Output of a DFT surrogate:

## ReWNbTa (F-43m, cubic)
ML-r2SCAN results
R at λ = 650 nm: 57.5 %